Machine-learning estimates for real and hypothetical materials (not first-principles results):

crystal; space group; functional; photon energy hν at the 1 per micron onset of direct absorption [eV]
Cd₂Fe₈CoSnO₁₆; C2/c; ML-r2SCAN+U shifted to the HSE06 gap; 1.8